Values estimated by a neural network for possibly hypothetical materials (not calculations).

ML-r2SCAN+rVV10 with HSE06 band edges predicts that Cr on the Ga site in GaSb in F-43m, cubic (remark: further charges may be stable) has a (0/+) defect level above the top of the valence band of 0.0 eV.
ML-r2SCAN and HSE06 gives AgCuInF6 in C2/c, monoclinic an optical permittivity ε_opt of 2.4.